ML-r²SCAN predicts that La₂O₃–Al₂O₃ glass (64 mol% La₂O₃, 36 mol% Al₂O₃) (remark: a learned potential made the glass) has a static dielectric constant of 20.0.
ML-r²SCAN predicts that HfO₂–SiO₂–Y₂O₃ glass (79 mol% HfO₂, 18.5 mol% SiO₂, 2.6 mol% Y₂O₃) (remark: a learned potential made the glass) has a static dielectric constant of 15.6.
ML-r²SCAN predicts that the (011̄8) face of Y₃Al₄Se (R3̄m) has a work function φ of 3.69 eV.
ML-r2SCAN+rVV10 gives amorphous Si75La25 oxynitride with 18% N (remark: a learned potential made the glass) a ΔE_form of -2.81 eV per atom.
ML-HSE06 gives AgFe₂F₇ (P4̄) an estimated E_gap of 2.96 eV.
ML-r²SCAN predicts that the (001) face of Hf₄TaN₅ (I4/mmm) has a work function φ of 2.24 eV.
ML-r2SCAN, quasi-harmonic to first order predicts that MgPd₃Sn (Cmcm) has a mean linear thermal expansion coefficient at 300 K from r2SCAN of 16.2 10⁻⁶/K.
ML-r2SCAN+rVV10 gives the (101̄0) face of K₃TeS₂ (P6̄2m) (from the bulk band edges) an ionisation energy of 3.23 eV.
ML-r²SCAN gives Sr₃MgB₈O₁₆ (Pba2) (remark: without LO-TO splitting) a highest optical phonon frequency at Γ of 1542 cm⁻¹.
ML-r²SCAN predicts that Au3Lu on amorphous HfO2 (remark: a learned potential made the glass; this method failed a lab check) has an effective metal work function of 3.87 eV.
ML-r2SCAN+rVV10 gives nickel dissolved at low concentration in Bi-II a heat of solution with respect to the pure elemental solute of 1.30 eV.
ML-r²SCAN gives the (001) surface of YMg2Co (P-1) a γ_surf of 0.79 J m⁻².
ML-r2SCAN+rVV10 with HSE06 band edges predicts that the rhombohedral indium monoselenide (0001)/barium hexafluorostannate (011̄2) heterojunction has a band offset VBM(film) − VBM(substrate) of 5.24 eV.
ML-r²SCAN gives the (112̄0) face of Zr₅PdSb₃ (P6₃/mcm) a work function φ of 3.88 eV.
ML-HSE06 + spin-orbit coupling gives the interface of indium arsenide with In₀.₂₅Al₀.₇₅As₀.₈₁₂₅Sb₀.₁₈₇₅, pseudomorphic on GaAs(001) (remark: this method failed a lab check) a band offset CBM(second layer) − CBM(first layer) of 0.80 eV.
ML-r²SCAN predicts that glassy Mo₅₄Co₂₆Ta₁₁B₉ (at.%) (remark: a learned potential made the glass) has a ΔE_form of 0.17 eV per atom.
ML-r²SCAN predicts that amorphous Mo65W28Al7 (remark: a learned potential made the glass; the modulus is about 15% above a fully relaxed glass's) has a modulus of elasticity of 185 GPa.
ML-r2SCAN+rVV10 predicts that amorphous As42Sb27Si31 (remark: a learned potential made the glass) has a ρ of 4.69 g cm⁻³.
ML-r2SCAN on a learned potential's paths predicts that Se migration by the interstitial mechanism in Zn10In2Se6O9 (Pmm2) (path: the easiest) has a migration barrier of 0.59 eV.
ML-r2SCAN with HSE06's shift gives ZrO₂–TiO₂–HfO₂ glass (66 mol% ZrO₂, 20 mol% TiO₂, 14 mol% HfO₂) (remark: a learned potential made the glass; this method failed a lab check) an estimated Tauc band gap of 4.42 eV.
ML-r2SCAN+rVV10 predicts that Fm-3m RbF(100) on Cmc21 Mg2PN3(100) (remark: this method failed a lab check) has a separation work of 0.78 J m⁻².
ML-r2SCAN with HSE06 band edges gives Cs_{Ge} in Ge₃N₄ (P6₃/m) (remark: further charges may be stable) a (0/-) defect level above the top of the valence band of 1.51 eV.
ML-r²SCAN gives Al₈P (I4/mmm) a bulk modulus B of 91 GPa.
ML-r2SCAN and r2SCAN+rVV10 gives WMo₃Se₂S₆ (P6̄m2) a total (electronic + ionic) dielectric constant of 11.7.
ML-RPBE predicts that the (11-21) surface of Ni2Sn (P-62m) has a DFT (RPBE) adsorption energy for O* of 0.52 eV.
ML-r2SCAN on a learned potential's paths predicts that Th vacancy diffusion in ThIn₂CdO₆ (R3) (ion charge: 2, path: the easiest) has a migration barrier of 3.14 eV.
ML-r²SCAN predicts that glassy Co₆₆Fe₂₇B₇ (at.%) (remark: a learned potential made the glass) has a ΔE_form of 0.06 eV per atom.
ML-HSE06 gives Sb_{Se} in BaSe (Fm3̄m) (remark: further charges may be stable) a (+/0) defect level above the top of the valence band of 0.57 eV.
ML-DD-RSH-CAM with spin-orbit coupling predicts that Sr₃CaSi₃Ge₃O₁₆ (R32) has an estimated E_gap of 8.07 eV.
ML-r2SCAN+rVV10 with HSE06 band edges predicts that trititanium aluminide (0001) on a Ca₄Bi₂O(001) substrate (remark: this method failed a lab check) has an n-type Schottky barrier of 0.20 eV.
ML-r2SCAN+rVV10 gives Rb2HfPoI4 (P4/mmm) a formation energy from the elements of -1.22 eV per atom.
ML-r²SCAN gives the ScGa/a-HfO₂ interface (remark: a learned potential made the glass; this method failed a lab check) an effective metal work function of 3.40 eV.